Surrogate-model predictions

According to estimated HSE06, the Si_Ga-Te_As complex in zinc-blende GaAs has a binding energy (attraction positive) for Si_Ga(+1) + Te_As(+1) → Si_Ga–Te_As(+2) of -0.51 eV.
According to surrogate r2SCAN, Zr migration by the vacancy mechanism in SiC [F-43m] (3C, on C's site, paired with a vacancy of C, charge 0) has a migration barrier of 5.33 eV.
According to ML-HSE06, a complex of Be substituting for La and C replacing a La atom in hexagonal La2O3 (remark: shallow levels aren't counted) has a -2/-4 charge-state transition energy above the VBM of 4.2 eV.
According to ML-predicted DFT-HSE06, a S vacancy complexed with a vanadium interstitial defect in zinc-blende ZnS has a pair binding energy (energy released on pairing) for V<sub>S</sub><sup>×</sup> + vanadium<sub>i</sub><sup>••</sup> → (V<sub>S</sub>-vanadium<sub>i</sub>)<sup>••</sup> of 0.97 eV.
At the ML-HSE06 level, a F_i interstitial beside substitutional N on the S sublattice in bulk 2H-WS2 shows a binding energy (positive if they attract) (between neutral defects) of 0.23 eV.
At the ML-estimated HSE06 level, a complex of a Br_O substitution and a K interstitial in quartz-type GeO2 shows a binding energy for all-neutral constituents of 2.31 eV.
According to surrogate HSE06, a complex of Al on the B site and a Zn atom occupying a B site in BN [F-43m] (remark: shallow levels aren't counted) has a (0/-1) level measured from the valence band maximum of 1.19 eV.
According to ML-HSE06, Cd on Be's site next to Sr on Be's site in α-BeO has an equilibrium binding energy at the valence band's top of -0.43 eV.
At the surrogate HSE06 level, Ti at a site normally held by Hf as a nearest neighbour of the Be_Hf substitutional defect in polar orthorhombic HfO2 shows a binding energy (positive if they attract) (Be_Hf(-2) + Ti_Hf(0) → Be_Hf–Ti_Hf(-2)) of 0.33 eV.
According to surrogate HSE06, zinc replacing an aluminum atom paired with the aluminum vacancy in zinc-blende AlAs has an association energy for Zn_Al(-1) + v_Al(-1) → Zn_Al–v_Al(-2) of -0.13 eV.
According to surrogate HSE06, the nearest-neighbour pair of a single O vacancy and Te on the O sublattice in hafnon (HfSiO4) (remark: shallow levels aren't counted) has a transition level above valence band (-2/-3) of 6.92 eV.
At the surrogate HSE06 level, Mo migration by the interstitial mechanism in Sc2O3 [Ia-3] (bixbyite, charge +4) shows a migration enthalpy of 2.01 eV.